compound & space group & system & method & remark & result \\
\hline
In0.0625Al0.625Ga0.3125N/In0.125Al0.5Ga0.375N on GaN(0001) & - & - & ML-HSE06+SOC & this method failed a lab check & VBO (In$_{0.0625}$Al$_{0.625}$Ga$_{0.3125}$N relative to In$_{0.125}$Al$_{0.5}$Ga$_{0.375}$N) -0.17 eV \\
amorphous SiO$_2$/HfO$_2$ with a mixed-oxide dipole layer (50% Nd, 50% Pb) & - & - & ML-DFT-r2SCAN & a learned potential made the glass; this method failed a lab check; the HfO2 is largely crystalline & threshold voltage shift -0.771 V \\
Cr3Si on AlGaN2(0001) & - & - & ML-r2SCAN with HSE06 band edges & this method failed a lab check & E$_c$ − E$_F$ at the interface 1.32 eV \\
amorphous SbTeS (atomic ratio Sb:Te:S = 33:28:39) & - & - & ML-r2SCAN+D3 & a learned potential made the glass & ΔE$_{form}$ -0.10 eV atom⁻¹ \\
La$_3$Be$_2$Sb$_3$O$_{14}$ & #166 & - & ML-DFT-r2SCAN & - & effective mass (holes) 2.58 m0 \\
amorphous Si$_{19.2}$Y$_{14}$Sr$_{3.7}$O$_{63.1}$ & - & - & ML-r2SCAN+rVV10 & a learned potential made the glass & Young's modulus of elasticity 85 GPa \\
Rb$_8$Au$_2$O$_3$ & #81 & - & ML-DD-r2SCANH with spin-orbit coupling & - & estimated VBM–CBM gap 2.32 eV \\
PtP$_2$ (platinum diphosphide) & #33 & - & ML-DFT-r2SCAN & - & r2SCAN-calculated ε$_{inf}$ 17.4 \\
RbK2P & Fm-3m & (331) surface & ML-DFT-r2SCAN & - & ionization energy 1.77 eV \\
Ba$_3$Fe$_3$N$_5$ & #2 & (010) face & ML-DFT-r2SCAN & - & specific surface energy 0.63 J/m2 \\
SrGa$_2$Ge$_2$O$_8$ & #14 & Mg$_{Ga}$ & ML-r2SCAN with HSE06 band edges & further charges may be stable & (0/−1) acceptor level above the valence band 1.98 eV \\
La$_4$Mg$_2$Si$_3$O$_{14}$ & #115 & - & ML-DFT-r2SCAN & - & shear modulus G 59 GPa \\